tetragonal Al3ReIr2I (space group P4/mmm) by ML-r2SCAN meta-GGA -> reflectance (λ = 450 nm) 40 %
orthorhombic La3Ir4Ge4 (space group Immm) by ML-r2SCAN meta-GGA -> reflectance (λ = 450 nm) 45 %
tetragonal YFeCa2 (space group P4/mmm) by ML-r2SCAN meta-GGA -> reflectance (λ = 450 nm) 51 %
tetragonal Sr3Zn (space group P4/mmm) by ML-r2SCAN meta-GGA -> reflectance (λ = 450 nm) 50 %